Estimates, from a fitted model

Table. ML-estimated bulk modulus [gigapascals].
In₂CuTe₄ is 30.5
Gd2Se2S9 (P-1) is 29.6
Ti₃Si₀.₅₄Ge₀.₄₆C₂ is 172
PbPrO₂Br is 55
NaFe2Al9 (P6/mmm) is 89
Fe₂.₆₆Ga₀.₃₄O₄ is 188
Ni₉Os₄ is 272
Cu₃O is 110